# Properties predicted by machine learning for known or invented materials (not simulated directly)

Crystal  Space group  Case  Method  Remark  Result
Ac2CO5  C2/c  carbon-site vacancy (V_C), Δμ at the growth limit of lowest defect ΔH_f  ML-r2SCAN with HSE06 band edges  further charges may be stable  E_form (E_F at midgap) 1.83 eV
MgWSiN4  P1  -  ML-HSE06, on the structure from r2SCAN+rVV10  -  ε_∞ (HSE06) 4.92
cubic strontium oxide (100)/orthorhombic Ca3AsN(100) interface  -  -  ML-r2SCAN+rVV10 with HSE06 band edges  -  VBM of SrO relative to Ca3AsN -3.10 eV
In0.1875Al0.125Ga0.6875As0.5P0.5/InAlP (In content 50%) heterostructure grown on GaAs(001)  -  -  ML-HSE06 with spin–orbit coupling  this method failed a lab check  CBM of In0.5Al0.5P relative to In0.1875Al0.125Ga0.6875As0.5P0.5 -0.08 eV
Dy4Be3Al3As9  P-3m1  -  ML-r²SCAN  -  optical dielectric constant calculated with r2SCAN 11.6
CsAlZnSe3  Cmcm  -  ML-r2SCAN+rVV10  -  electron effective mass 0.31 m₀
InGa7B4S16  C2/c  (001) face, from the bulk band edges  ML-HSE  -  IP 6.04 eV
Sc-Pt-Al compound Sc5Pt6Al  P6_3/m  (11-20) face  ML-r²SCAN  -  r²SCAN adsorption energy of H2O -1.02 eV